Machine-learning estimates, not calculations

- Cmcm ZrSi(001) on Fm-3m Ir2P(111): ML-predicted r2SCAN+rVV10 work of separation (WoS) 3.93 J/m2
- P4$_2$/mnm GeO$_2$(110) with a P6$_3$/mmc Dy(10$\bar{1}$1) overlayer: ML-predicted r2SCAN+rVV10 (remark: this method failed a lab check: work of separation) work of separation (WoS) 3.59 J/m2
- Ca(001) on Sc-ended ScB2(11−21) (aluminium diboride structure): ML-predicted r2SCAN+rVV10 (remark: this method has passed no lab check, and failed one on pairs that react) interfacial cleavage energy 1.33 J/m2
- KBr(110)–Co(0001) interface: ML-predicted r2SCAN+rVV10 (remark: this method failed a lab check: a work of adhesion's change between two substrates) interfacial cleavage energy 0.49 J/m2
- P63/mmc Nb2AlC(0001) on P4/mmm NbIr(110): ML-predicted r2SCAN+rVV10 work of separation (WoS) 5.38 J/m2
- P6$_3$/mmc CuAlO$_2$(11$\bar{2}$0) with an I4/mmm In(101) overlayer: ML-predicted r2SCAN+rVV10 (remark: this method failed a lab check: work of separation) work of separation (WoS) 0.71 J/m2
- P$\bar{3}$m1 CaMg$_2$N$_2$(10$\bar{1}$1) with a P$\bar{6}$2m Pt$_2$Ge(10$\bar{1}$0) overlayer: ML-predicted r2SCAN+rVV10 (remark: this method failed a lab check: work of separation) work of separation (WoS) 1.76 J/m2
- I4/mmm TiGa3(101) on Cmcm ZrGe2(010): ML-predicted r2SCAN+rVV10 work of separation (WoS) 2.72 J/m2
- Cmc2$_1$ Bi$_2$SiO$_5$(100) with an I4$_1$/a SrZnF$_4$(001) overlayer: ML-predicted r2SCAN+rVV10 work of separation (WoS) 1.68 J/m2
- P6$_3$/mmc C(0001) with a P6$_3$22 Ni$_3$N(0001) overlayer: ML-predicted r2SCAN+rVV10 work of separation (WoS) 0.45 J/m2
- Pa$\bar{3}$ PtAs$_2$(100) with a Fm$\bar{3}$m HoTe(100) overlayer: ML-predicted r2SCAN+rVV10 (remark: this method failed a lab check: work of separation) work of separation (WoS) 1.57 J/m2
- P2$_1$/c XeF$_3$(10$\bar{1}$) with a Fd$\bar{3}$m ScNi$_2$(111) overlayer: ML-predicted r2SCAN+rVV10 (remark: this method failed a lab check: work of separation) work of separation (WoS) 8.26 J/m2